Machine-learning estimates, not calculations

crystal	space group	system	functional	result
SiC	-	W(Si) diffusing via V(Si) in the +1 charge state, 3C	ML-predicted r2SCAN	migration energy 5.41 eV
TiO2	I41/amd	migration of interstitial hydrogen, anatase, charge -1	ML-predicted HSE06	migration barrier 0.71 eV
silicon	-	F_Si–V_Si complex in the -1 charge state	ML-estimated r2SCAN	kinetic barrier to long-range diffusion 1.85 eV
GaSb	-	0 state of Sn_int, zinc-blende	estimated r2SCAN	migration barrier 0.78 eV